Estimates, from a fitted model

For each compound: ML-estimated lattice component of the thermal conductivity [W/(m K)]; ML-estimated Debye temperature [kelvin]
Zr0.9Sn0.1O2: 3.95 560
Ag0.0002Cu0.0098Bi2Se3: 0.97 180
CdNaP: 1.66 290
ordered InAgTe1.5S0.5: 0.64 160
PdAgSe3: 1.27 180
GeAsS: 3.53 230
Im-3 Yb0.94Os3.8Ru0.2Sb12.07: 1.47 250
Ca5Sn2Sb6: 1.19 230
P4/mbm Ho2Ge2Sn: 2.05 250
K3Mg2ZnP3: 2.34 340
TeGe2Ru2: 3.90 290
Na0.8Ag0.2AuTe2: 0.448 130
Sb4Te7Rh: 1.00 170
Y4PdNi: 1.76 220
LuNi0.83Co0.17Sb: 3.76 310
WSO: 62 310